Properties predicted by machine learning for known or invented materials (not simulated directly).

Formula & Space group & Method & Mean electron mass [m_e] \\
\hline
K2SrSnO4 & I-42m & ML-r2SCAN+rVV10 & 0.45 \\
NaC3O3 & C2/m & ML-r²SCAN & 2.66 \\
Ce2Zr7H3N11 & P-62m & ML-r²SCAN & 3.7 \\
CsCu2F5 & C2/c & ML-r²SCAN & 9.3 \\